Estimated by a model fitted to DFT

Crystal, Space group, System, Functional, Result
Ge, -, Pt-H pair (Pt_Ge–Hᵢ), surrogate HSE06, "pairing energy for p-type limit, EF = Ev (energy cost of separating the pair) 0.83 eV"
wurtzite AlN, P63mc, B on Al's site next to Mo on Al's site, estimated HSE06, pairing energy for (B_Al–Mo_Al)⁺ formed from B_Al⁰ + Mo_Al⁺ (energy cost of separating the pair) 0.33 eV